Estimated by a model fitted to DFT

1. cubic Mo(110)/rhombohedral InF3(10-11) stack: ML-estimated r2SCAN+rVV10 (remark: this method failed a lab check: work of separation) interfacial work of separation 2.23 J/m²
2. P63/mmc Sr(10-11) on I4/mcm Ta2Si(101): ML-estimated r2SCAN+rVV10 interfacial work of separation 1.85 J/m²
3. trigonal CaI2(0001)/cubic BN(111)B stack: ML-estimated r2SCAN+rVV10 interfacial work of separation 0.28 J/m²
4. cubic MgPd(100)/tetragonal LaOBr(001) stack: ML-estimated r2SCAN+rVV10 (remark: this method failed a lab check: work of separation) interfacial work of separation 0.52 J/m²
5. Imm2 Cu2GeTe3(121) on P42/mnm SnO2(101): ML-estimated r2SCAN+rVV10 (remark: this method failed a lab check: work of separation) interfacial work of separation 1.1 J/m²
6. monoclinic Ti8Se3(001)/tetragonal CuAu(001) stack: ML-estimated r2SCAN+rVV10 interfacial work of separation 2.98 J/m²
7. tetragonal FePt(101)/tetragonal Na2HgO2(110) stack: ML-estimated r2SCAN+rVV10 (remark: this method failed a lab check: work of separation) interfacial work of separation 1.51 J/m²
8. Al(001)/TiO2(001) (anatase type) interface: ML-estimated r2SCAN+rVV10 (remark: this method failed a lab check: a work of adhesion's change between two substrates) interfacial work of separation 1.17 J/m²
9. Ru(0001) on Ni2Si(100) (Co2Si structure): ML-estimated r2SCAN+rVV10 (remark: this method has passed no lab check, and failed one on pairs that react) interfacial work of separation 4.38 J/m²
10. tetragonal Zr9S2(001)/SiO2(001) (I-42d) stack: ML-estimated r2SCAN+rVV10 (remark: this method failed a lab check: work of separation) interfacial work of separation 3.26 J/m²
11. orthorhombic BiNbO4(100)/orthorhombic ScAlN2(100) [wurtzite (11-20)] stack: ML-estimated r2SCAN+rVV10 interfacial work of separation 2.5 J/m²
12. Fm-3m PtIn2(110) on I-42d CuAlS2(110): ML-estimated r2SCAN+rVV10 (remark: this method failed a lab check: work of separation) interfacial work of separation 0.81 J/m²